A fitted model's guesses.

La<sub>4</sub>Fe<sub>3</sub>Ag (Pm); ML-r2SCAN meta-GGA; interband ε2 (5 eV) 5.18
ordered CuAg<sub>2</sub>Sn<sub>0.5</sub>Ge<sub>0.5</sub> (P-4m2); ML-r2SCAN meta-GGA; interband ε2 (5 eV) 5.17
Ca<sub>2</sub>Ni<sub>5</sub>Si<sub>4</sub> (C2/m); ML-r2SCAN meta-GGA; interband ε2 (5 eV) 6.80
Na2Pt2In (P-3m1); ML-r2SCAN+rVV10; interband ε2 (5 eV) 3.35
Zr<sub>2</sub>TaRu (Imm2); ML-r2SCAN meta-GGA; interband ε2 (5 eV) 12.6
SiPt<sub>5</sub> (P-62m); ML-r2SCAN meta-GGA; interband ε2 (5 eV) 7.56
ordered HfNi<sub>2</sub>Ge<sub>0.5</sub>Si<sub>1.5</sub> (P-4m2); ML-r2SCAN meta-GGA; interband ε2 (5 eV) 10.1
Hf<sub>2</sub>InAu<sub>3</sub> (C2); ML-r2SCAN meta-GGA; interband ε2 (5 eV) 9.9
ScZn<sub>6</sub>Sb<sub>2</sub>Rh<sub>2</sub> (P2/m); ML-r2SCAN meta-GGA; interband ε2 (5 eV) 8.9
SrNi<sub>4</sub>Co<sub>3</sub> (P4/mmm); ML-r2SCAN meta-GGA; interband ε2 (5 eV) 4.52
MgLuCo2Si2C (Cm); ML-r2SCAN meta-GGA; interband ε2 (5 eV) 9.0
CuZr5S10 (P1); ML-r2SCAN meta-GGA; interband ε2 (5 eV) 7.35
Mn<sub>2</sub>AuGa<sub>3</sub> (Cm); ML-r2SCAN meta-GGA; interband ε2 (5 eV) 8.29
AlVIrRh (F-43m); ML-r2SCAN meta-GGA; interband ε2 (5 eV) 10.2
CaPd<sub>4</sub>Ag<sub>8</sub> (I4/mmm); ML-r2SCAN meta-GGA; interband ε2 (5 eV) 3.97
SrCu<sub>2</sub>Bi<sub>2</sub> (P4/nmm); ML-r2SCAN meta-GGA; interband ε2 (5 eV) 7.00
CaMg4Zn9 (I4/mcm); ML-r2SCAN meta-GGA; interband ε2 (5 eV) 2.56
ordered Ba<sub>1.5</sub>Ca<sub>0.5</sub>Zn<sub>4</sub>Si (I4/mmm); ML-r2SCAN meta-GGA; interband ε2 (5 eV) 4.78
SrPd4Sc2 (I4/mcm); ML-r2SCAN meta-GGA; interband ε2 (5 eV) 7.40
Zn<sub>8</sub>Pd<sub>2</sub>Pt (Immm); ML-r2SCAN meta-GGA; interband ε2 (5 eV) 6.15
BaSrPd2N2 (P4mm); ML-r2SCAN+rVV10; interband ε2 (5 eV) 4.03
La5In2Cu5BPd3 (C2); ML-r2SCAN meta-GGA; interband ε2 (5 eV) 6.94
Ni<sub>6</sub>Ga<sub>5</sub>In (Immm); ML-r2SCAN meta-GGA; interband ε2 (5 eV) 10.8
Ba3Cu (P4/mmm); ML-r2SCAN meta-GGA; interband ε2 (5 eV) 2.36